Surrogate-model predictions (not first-principles results):

Task: estimate the ML-r2SCAN+D3 result for Ga39Si6S55 glass (remark: a learned potential made the glass).
Answer: formation energy -0.71 eV per atom

Q: What does ML-r2SCAN give for Ca2Mg3Ga2 [C2/m, no. 12]?
A: The bulk modulus K is 39.3 GPa.

Task: estimate the ML-r2SCAN result for glassy Fe79Si15Ti6 (remark: a learned potential made the glass; the modulus is about 15% above a fully relaxed glass's).
Answer: Young's modulus of elasticity 150 GPa

Task: estimate the ML-r2SCAN+U+rVV10 result for C4H12Br2O10P2Ta2 [P2_1/c, no. 14].
Answer: hole effective mass m_h* 8.2 m_0

Task: estimate the ML-HSE06 result for RbLiSi2O5·2H2O [C2/c].
Answer: predicted energy gap 6.81 eV

Q: What does ML-r2SCAN give for Fe3Pd on amorphous HfO2 (remark: a learned potential made the glass)?
A: The unrelaxed W_ad is 1.55 J m⁻².

Task: estimate the ML-r2SCAN with HSE06 band edges result for the LuSi–ZnO(000-1) interface (remark: this method failed a lab check).
Answer: electron barrier height -0.10 eV

Q: What does ML-r2SCAN give for the (30-31) surface of ReRu6Rh15 [P6/mmm]?
A: The surface energy per unit area is 2.61 J m⁻².

Task: estimate the ML-r2SCAN+rVV10 result for 68.1Ta2O5–23.5TiO2–8.4GeO2 glass (mol%) (remark: a learned potential made the glass).
Answer: formation energy -3.00 eV per atom

Q: What does ML-r2SCAN with HSE06 band edges give for the YRh2–Si(001) interface (remark: this method failed a lab check)?
A: The electron barrier height is 0.46 eV.

Q: What does ML-r2SCAN+rVV10 give for Y23S56Se21 glass (remark: a learned potential made the glass)?
A: The Young's modulus of elasticity is 34.4 GPa.

Q: What does ML-r2SCAN give for Gd6O8Se [R-3, no. 148] (remark: without LO-TO splitting)?
A: The highest phonon wavenumber at q = 0 (without LO–TO splitting) is 553 cm⁻¹.

Q: What does ML-r2SCAN+rVV10 give for KNaAuBi [P2_1/m, no. 11]?
A: The predicted energy gap is 0.79 eV.

Q: What does ML-r2SCAN+U and HSE06 give for BaY2CoO5 [Immm, no. 71]?
A: The electronic part of the relative permittivity (ε_el) is 4.13.

Task: estimate the ML-r2SCAN+rVV10 result for Na5Sr4Ca6Tl5Br30 [R3, no. 146].
Answer: E_form -1.96 eV per atom

Q: What does ML-r2SCAN give for As16Sb16Ge18Se50 glass (remark: a learned potential made the glass)?
A: The static k value is 15.6.

Q: What does ML-r2SCAN give for MnFeGa [P4/mmm]?
A: The plasma frequency ω_p is 4.99 eV.

Task: estimate the ML-PBEsol result for Ba3AlTe4Cl [I4/mcm].
Answer: bulk modulus K 31.5 GPa

Task: estimate the ML-r2SCAN result for LiCa7Ge3H3 [Pnma, no. 62].
Answer: E_form -0.68 eV per atom

Task: estimate the ML model of the study of adsorption in HSE06 (starting from r2SCAN's structures) result for the Sr3Nb2TlB9O22 (010) surface [P2/c, no. 13].
Answer: ΔE_H* (HSE06) 0.67 eV

Q: What does ML-r2SCAN give for Cu2CdCaTe2S2 [Fmm2, no. 42]?
A: The predicted energy gap is 0.00 eV.

Task: estimate the ML-r2SCAN with HSE06's shift result for 63TiO2–24Ta2O5–13La2O3 glass (mol%) (remark: a learned potential made the glass; this method failed a lab check).
Answer: predicted Tauc gap 4.31 eV

Task: estimate the ML-r2SCAN+rVV10 result for Fe19Sb12Te69 glass (remark: a learned potential made the glass).
Answer: mass density 5.77 g/cm^3

Task: estimate the ML-r2SCAN+rVV10 result for Tl2ZnSiS4 [I-42m, no. 121].
Answer: static dielectric constant κ 23.8

Task: estimate the ML-HSE06 result for Li2Ag2Zn2GeHfO8 [P2_1, no. 4].
Answer: predicted energy gap 2.82 eV

Q: What does ML-r2SCAN+rVV10 give for Ar(111) on RbNdSe2(10-11) (remark: this method failed a lab check)?
A: The work of separation is 0.12 J m⁻².

Task: estimate the ML-r2SCAN result for a (210)-oriented surface of Cs2WO3(TeO3) [P2_13, no. 198].
Answer: surface energy per unit area 0.30 J m⁻²

Task: estimate the ML model of the study of adsorption in HSE06+D4 (starting from r2SCAN's structures) result for the Pt (111) surface.
Answer: ΔE_H* (HSE06+D4) -0.72 eV

Task: estimate the ML-PBEsol result for YN2Si2 [I4/mmm, no. 139].
Answer: bulk resistivity at room temperature 20.0 micro-ohm cm

Task: estimate the ML-r2SCAN result for SbO(AsO4) [P2_1, no. 4].
Answer: isotopically pure average lattice thermal conductivity at 300 K (r2SCAN, BTE) 6.6 W/m·K

Task: estimate the ML-r2SCAN+rVV10 result for CuAu(101) on AlF3(11−20) (rhombohedral trifluoride structure) (remark: this method failed a lab check).
Answer: work of separation 0.29 J m⁻²

Task: estimate the ML-r2SCAN result for Au6ZnSn [C2/m].
Answer: bulk modulus K 119 GPa